Learned estimates of DFT results for possibly hypothetical materials

C8H7BrN2 [P21/c] by ML-HSE06 → estimated Eg 3.82 eV
crystalline WAl on top of ZrO2, with 2 interfacial O atoms per nm² by ML-r²SCAN (remark: a learned potential made the glass) → unrelaxed work of separation 3.39 J/m2
Ag(111)/Ti-terminated TiB2(0001) interface by ML-r²SCAN+rVV10 (remark: this method failed a lab check) → work of separation 3.38 J/m2
UAu3Si2 [No. 12], (0 1 0) facet by ML-r²SCAN+rVV10 → specific surface energy 1.34 J/m2
1L ZrSe2/Cu(110) interface by ML-r²SCAN+rVV10 → unrelaxed work of separation W_sep 1.13 J/m2
Sc2Rh3Ga9 [No. 43], (0 1 1) facet by ML-r²SCAN → vacuum work function 4.24 eV
I4/mmm Y2BiO2(101) on Pmc21 InGaN2(100) [wurtzite (11-20)] by ML-r²SCAN+rVV10 (remark: this method failed a lab check) → work of separation 1.63 J/m2
LaAlZn13Ag5 [No. 164] by ML-r²SCAN → plasma frequency ωp 4.74 eV